a (114)-oriented Sr2Pt4As3 surface [I-4m2, no. 119] was studied in ML-DFT-r2SCAN, where its specific surface energy equals 0.77 J/m2.
PbGeSi [Fdd2] was studied in ML-DFT-r2SCAN, where its estimated energy band gap equals 0.00 eV.
Within ML-DFT-r2SCAN, a (011)-oriented Ag2BeSnS4 surface [Pc, no. 7] is found to have a specific surface energy of 0.36 J/m2.
V_O in alpha-bismuth tetratitanate (in the growth limit that most favours this defect) was studied in ML-r2SCAN with HSE06 band edges (remark: further charges may be stable), where its formation energy ΔEf with the Fermi level at the center of the bandgap equals -0.09 eV.
Within ML-r2SCAN+rVV10 with HSE06 band edges, the orthorhombic Pb2OClF (010)/tetragonal Ca4Sb2O (001) heterojunction is found to have a valence band offset Ev(film) − Ev(substrate) of -2.99 eV.
Within ML-DD-r2SCANH with spin-orbit coupling, Lu2HfO5 [C2/c, no. 15] is found to have an estimated energy band gap of 6.90 eV.
Within ML-RPBE, a (100)-oriented Y2Ir2Si surface [Immm, no. 71] is found to have a RPBE adsorption energy of C of 2.14 eV.
a (100)-oriented LaSiO3 surface [Pna21, no. 33] (from the bulk band edges) was studied in ML-DFT-HSE06, where its valence band maximum below the vacuum level equals 5.44 eV.